Estimated by a model fitted to DFT

Q: What does surrogate r2SCAN give for the 0 state of interstitial Si in AlAs [F-43m] (zinc-blende)?
A: The hopping barrier for long-range diffusion is 0.97 eV.

Task: estimate the surrogate HSE06 result for I_int in charge state -1 in SnO2 (rutile).
Answer: migration barrier 0.55 eV

Task: estimate the ML-estimated r2SCAN result for diffusing Sn interstitials carrying total charge +4 in Sc2O3 [Ia-3] (bixbyite).
Answer: migration barrier 2.13 eV

Q: What does estimated r2SCAN give for Se hopping via vacancies in In2O3 [Ia-3] (bixbyite, on O's site, paired with a vacancy of O, charge +2)?
A: The migration barrier is 2.2 eV.

Task: estimate the estimated r2SCAN result for vacancy-mediated Te diffusion in CaF2 [Fm-3m] (fluorite-type, on F's site, paired with a vacancy of F, charge 0).
Answer: energy barrier for diffusion (excluding formation) 2.17 eV

Q: What does estimated r2SCAN give for W on the Al site paired with a Al vacancy [0] in Al2O3 [C2/m] (θ-phase)?
A: The diffusion barrier is 3.04 eV.

Task: estimate the surrogate HSE06 result for migration of interstitial lutetium in MgO [Fm-3m] (rock-salt, charge +3).
Answer: migration enthalpy 3.58 eV

Q: What does surrogate r2SCAN give for I on interstitial sites in the -1 charge state in 4H-SiC?
A: The hopping barrier for long-range diffusion is 1.29 eV.

Q: What does ML-predicted HSE06 give for diffusing Au interstitials, q = +3 in LaAlO3 (rhombohedral)?
A: The long-range migration barrier is 2.13 eV.

Q: What does estimated r2SCAN give for interstitial I atoms in charge state -1 in SiGe [F-43m] (ordered zinc-blende)?
A: The long-range migration barrier is 1.4 eV.

Q: What does ML-r2SCAN give for Ti atom at an interstitial site carrying total charge +2 in BeO (wurtzite)?
A: The rate-limiting migration barrier is 1.37 eV.

Task: estimate the ML-HSE06 result for interstitial bromine diffusion in YOF [R-3m] (rhombohedral, charge -1).
Answer: migration barrier 1.25 eV

Q: What does ML-estimated r2SCAN give for the interstitial B atom in the -1 charge state in CdTe [F-43m] (zinc-blende)?
A: The rate-limiting migration barrier is 0.77 eV.

Q: What does ML-r2SCAN give for B(i) [+1] in cuprite Cu2O?
A: The diffusion barrier is 0.9 eV.

Q: What does ML-r2SCAN give for La on Si moving with a neighbouring V_Si [0] in Si (diamond-cubic)?
A: The rate-limiting migration barrier is 2.89 eV.

Q: What does estimated HSE06 give for vacancy-mediated Ge_Zn (V_Zn partner), q = 0 in ZnTe (zinc-blende)?
A: The migration barrier is 1.82 eV.

Q: What does ML-estimated r2SCAN give for the +1 state of interstitial S atoms in zinc-blende InP?
A: The migration enthalpy is 1.1 eV.

Task: estimate the surrogate r2SCAN result for the C_O–V_O complex, q = 0 in Y3Al5O12 [Ia-3d] (garnet).
Answer: migration barrier 2.32 eV